formula; symmetry; method; result
NiRu2Al3; Cmmm; ML-DFT (r2SCAN); ωp 4.92 eV
CoC6; R-3m; ML-DFT (r2SCAN); intraband plasma energy at the r2SCAN level 4.75 eV
Cs3Y9Zr17Sc10N35; P3m1; ML-r2SCAN+rVV10; ωp 2.90 eV
Tl2Sn3P3Pd6Rh2; P4mm; ML-DFT (r2SCAN); ωp 3.79 eV
Ga4Re4SiGe; P2/c; ML-DFT (r2SCAN); ωp 2.29 eV
TiRuO4; P4/mmm; ML-DFT (r2SCAN); ωp 1.49 eV
Ca6AgAu; I4/mmm; ML-DFT (r2SCAN); ωp 4.02 eV
RhCuZn4; Cmcm; ML-DFT (r2SCAN); ωp 5.58 eV